Rough figures, taken from calculations and perturbed at random.

The approximate r2SCAN with HSE06 band edges number for the electron barrier of Sc3RuC4/4H-SiC(0001) (remark: this method failed its lab check) is 1.17 eV.
We report the approximate r2SCAN+rVV10 with HSE06 band edges electron barrier for orthorhombic Bi2MoO6(110) with a cubic YP(100) overlayer (remark: this method failed a lab check: a barrier's change between two metals on one substrate) as 0.31 eV.
Using approximate r2SCAN+rVV10 with HSE06 band edges, we find that the electron barrier for the Ir(100)–ML ZrS2 interface (remark: the sheet didn't stay whole; this method failed a lab check: a barrier's change between two contacts, against spectra) is 1.0 eV.
[approximate r2SCAN+rVV10 with HSE06 band edges] The electron barrier for the NbS2–ML WSe2 interface (remark: this method failed a lab check: a barrier's change between two contacts, against spectra) is about 1.85 eV.
In this work, the electron barrier for TiAl2/H-terminated diamond(111) (remark: this method failed its lab check) at the approximate r2SCAN with HSE06 band edges level is about 4.29 eV.
Q: What is the approximate r2SCAN with HSE06 band edges electron barrier for HfC/α-Ga2O3(0001) (remark: this method failed its lab check)? A: about -0.38 eV.
For cubic Y3Al5O12(110) with a hexagonal Lu(10-11) overlayer (remark: this method failed a lab check: a barrier's change between two metals on one substrate), we find the approximate r2SCAN+rVV10 with HSE06 band edges electron barrier to be about 1.36 eV.
According to approximate r2SCAN with HSE06 band edges, the electron barrier for WSi2/α-Ga2O3(0001) (remark: this method failed its lab check) equals 1.10 eV.
The approximate r2SCAN+rVV10 with HSE06 band edges result for the electron barrier of cubic PbTe(100) with a cubic Ta(100) overlayer (remark: this method failed a lab check: a barrier's change between two metals on one substrate) is about 0.07 eV.
Based on approximate r2SCAN with HSE06 band edges, the electron barrier for Zr2Ag/Si(111) (remark: this method failed its lab check) is estimated at 0.14 eV.
The approximate r2SCAN+rVV10 with HSE06 band edges prediction for the electron barrier of rhombohedral La2GeI2(0001) with a cubic HfRu(111) overlayer (remark: this method failed a lab check: a barrier's change between two metals on one substrate) is -0.16 eV.
In this work, the electron barrier for Gd on GaN(0001) (remark: this method failed its lab check; 4f levels left out) at the approximate r2SCAN with HSE06 band edges level is 1.30 eV.
